Estimates, from a fitted model

For comparison, TlEu<sub>2</sub>IrO<sub>6</sub> has an ML-estimated volume per atom V₀ of 13.9 Å³.